Q: What does ML-r²SCAN give for Ba2HfSnO6 (P4/mmm)?
A: The hole mass is 1.83 m_e.

Task: estimate the ML-r²SCAN result for neutral Va_N in ZrHfInN (P-3m1) (in the nitrogen-rich limit).
Answer: defect formation energy 4.49 eV

Q: What does ML-r2SCAN+rVV10 give for the (010) face of LaAl3O6 (Cccm)?
A: The ionization energy is 6.56 eV.

Q: What does ML-PBEsol give for Hf2CrGa5 (P4/mmm)?
A: The bulk modulus is 125 GPa.

Task: estimate the ML-r2SCAN+rVV10 result for non-crystalline HfO2-La2O3-Al2O3-SiO2 (molar ratio 48.6:23.6:19.3:8.6) (remark: a learned potential made the glass).
Answer: Young's modulus 108 GPa

Q: What does ML-r²SCAN give for MgTa2TiC2O12 (P2_1)?
A: The electronic permittivity by r2SCAN is 4.12.

Q: What does ML-r²SCAN give for Zr3Sb6Os4Pt3Au2 (P2_12_12) (at a temperature of 300 K)?
A: The isotopically pure lattice thermal conductivity is 3.21 W/(m K).

Task: estimate the ML-r²SCAN result for CuPdWO6 (Pc) (remark: without LO-TO splitting).
Answer: top optical phonon 822 cm-1

Q: What does ML-r2SCAN+U give for Ba2CoMnAl2F14 (Pm)?
A: The shear modulus is 33.1 GPa.

Task: estimate the ML-r2SCAN+rVV10 result for the (001) face of RbCdAs (P4/nmm).
Answer: ionization energy 1.63 eV

Task: estimate the ML-r2SCAN+rVV10 result for cubic zinc gallate (100) on orthorhombic strontium metavanadate (001) (remark: this method failed a lab check).
Answer: work of separation 1.49 J/m²

Task: estimate the ML-r²SCAN result for Y3MgRh4 (P4/mmm).
Answer: energy of formation -0.78 eV/atom

Q: What does ML-r2SCAN with HSE06 band edges give for Li_Ca in CaPbF6 (Fm-3m) (remark: further charges may be stable)?
A: The transition level above valence band (0/-1) is 2.49 eV.

Task: estimate the ML-r2SCAN+rVV10 result for β-Mo2N(100) on hexagonal molybdenum ditelluride (0001) (remark: this method failed a lab check).
Answer: work of separation 1.17 J/m²

Q: What does ML-r²SCAN give for a largely disordered SnNb/hafnium oxide stack (remark: a learned potential made the glass; this method failed a lab check)?
A: The effective work function is 4.20 eV.

Task: estimate the ML-r2SCAN+rVV10 with HSE06 band edges result for F-43m GaP(110) on C2/m As2Te3(001).
Answer: valence offset (film less substrate) -0.43 eV